Provenance: each value below was estimated by a machine-learned model emulating the named method, and none was calculated or measured. Some random noise has been added.

In surrogate HSE06, the association energy for neutral defects (energy released on pairing) associated with a nearest-neighbor C_i–Ru_i pair in α-quartz GeO2 (P3121, #152) is about 4.1 eV.
For reference, the surrogate HSE06 E_bind (isolated defects minus complex) for neutral defects for Cu on Mg's site next to interstitial Zn in MgO (Fm-3m) is 7.3 eV.
Turning to P at a site normally held by W and the Ni_W substitutional defect in adjacent positions in the single-layer WS2 lattice, the surrogate HSE06 pair binding energy (energy of the isolated neutral defects minus that of the neutral pair) amounts to about 1.82 eV.
Q: What is the surrogate HSE06 binding energy (positive if they attract) (between neutral defects) for Bi on a lattice site neighboring W on a lattice site (BiSi–WSi) in Si-I? A: 1.7 eV.
If you need the binding energy of the complex for neutral pair from neutral constituents (isolated defects minus complex) for P on O's site next to interstitial Ti in alpha-quartz GeO2 (P3121), surrogate HSE06 gives about 2.56 eV.
Applied to the vacancy–tungsten complex (Va_Ge–W_i) in zinc-blende SiGe (compositionally ordered alloy), surrogate HSE06 gives the association energy (positive means attraction) for neutral pair from neutral constituents as 2.7 eV.
For a system consisting of the Nb(110)/Ru-terminated RuSi(111) stack with 4.3 Mn atoms per square nanometre between the layers (remark: this method has passed no lab check, and failed one on pairs that react), the surrogate r2SCAN+rVV10 work of adhesion (energy per area to part the interface into relaxed surfaces, leaving the impurity where the energy is lower) is 4.8 J m⁻².
System: the Be-on-Si substitution at the interface between YC2 and Si(110) (remark: an idealized interface); functional: surrogate r2SCAN; dopant segregation energy (positive if the dopant prefers the semiconductor interior to every interface site): about -1.9 eV.
Density functional theory with surrogate HSE06 puts the binding energy Eb (positive if bound) for neutral defects for Au on Al's site next to interstitial B in α-Al2O3 (R-3c) at 7.5 eV.
The relaxed work of separation (impurity left on the energetically preferred surface) for a film of Rh(001) on polar orthorhombic hafnia-type ZrO2(100) with O at 3.9 atoms per nm² at the interface (remark: not checked against measurements), according to surrogate r2SCAN, is 1.2 J m⁻².
The surrogate HSE06 data give the complex binding energy (isolated defects minus complex) for neutral defects for the Sb$_{Ti}$-Cl$_{O}$ associate in tetragonal STO as 0.0 eV.
If you need the film-substrate work of separation (including relaxation, with the impurity remaining on the surface where it is more stable) for an overlayer of Mo(110) on Co-terminated CoSi(111) with 7.0e14 O atoms per square centimetre at the buried interface (remark: not checked against measurements), surrogate r2SCAN gives 1.4 J m⁻².
